Rh2ZnSn4 (space group R-3m, no. 166)
functional: ML-r²SCAN
remark: probably metallic, and in good metals electrons carry most of the heat
minimum lattice thermal conductivity κ_min: 0.59 W/(m K)